Estimated by a model fitted to DFT

* Pm3̄m ZrRu(110)/P4₂/mnm CrO₂(101) stack: estimated r2SCAN+rVV10 work of separation 3.78 J/m²
* P2₁3 FeSi(100)/Fm3̄m Rb₂Te(110) stack: estimated r2SCAN+rVV10 work of separation 0.73 J/m²
* P4/mmm TiAl(110)/P6₃mc ZnO(112̄0) stack: estimated r2SCAN+rVV10 (remark: this method failed a lab check: work of separation) work of separation 2.24 J/m²
* P4/mmm MnPt(110)/Fd3̄m LaRu₂(110) stack: estimated r2SCAN+rVV10 work of separation 3.64 J/m²
* RuB₂(210)–V(110) interface: estimated r2SCAN+rVV10 (remark: this method has passed no lab check, and failed one on pairs that react) work of separation 5.3 J/m²
* Fm3̄m Au(100)/R32 Ni₃S₂(101̄1) stack: estimated r2SCAN+rVV10 work of separation 1.62 J/m²
* F4̄3m BP(110)/Pnma PrScO₃(001) stack: estimated r2SCAN+rVV10 work of separation 1.87 J/m²
* Fm3̄m HfN(100)/P3̄m1 MgO₂H₂(0001) stack: estimated r2SCAN+rVV10 (remark: this method failed a lab check: work of separation) work of separation 0.74 J/m²
* F-43m BeS(110) on R-3 MgTiO3(0001): estimated r2SCAN+rVV10 work of separation 0.4 J/m²
* Pm-3m RuAl(110) on F-43m GaSb(110): estimated r2SCAN+rVV10 (remark: this method failed a lab check: work of separation) work of separation 2.34 J/m²
* P-6m2 MoP(10-10) on Fm-3m HoAs(100): estimated r2SCAN+rVV10 work of separation 1.35 J/m²
* Pb(111) on PtSi(210) (MnP structure): estimated r2SCAN+rVV10 (remark: this method has passed no lab check, and failed one on pairs that react) work of separation 1.35 J/m²
* P63/mmc MoSe2(0001) on Immm CsO(010): estimated r2SCAN+rVV10 work of separation 0.42 J/m²
* P63/mmc AlTi4N3(0001) on Fm-3m Ca(110): estimated r2SCAN+rVV10 work of separation 1.93 J/m²
* Cmcm ScGe₂(010)/I4̄2d CuInS₂(110) stack: estimated r2SCAN+rVV10 (remark: this method failed a lab check: work of separation) work of separation 1.66 J/m²
* Sn-terminated CaSnO₃(010)–Au(111) interface: estimated r2SCAN+rVV10 (remark: this method failed a lab check: a work of adhesion's change between two substrates) work of separation 1.12 J/m²